Task: estimate the ML-DFT-r2SCAN result for MgOSc2Te (space group No. 123).
Answer: enthalpy of formation -1.58 eV per atom